# Machine-learning estimates for real and hypothetical materials (not first-principles results)

[ML-DFT (r2SCAN)] LiIrSn4 (space group I4/mcm), (101) surface: surface energy per unit area = 0.68 J m⁻²
[ML-DFT (r2SCAN)] Ca3Mg7Ga4 (space group Immm, #71), (011) surface plane: surface energy per unit area = 0.80 J m⁻²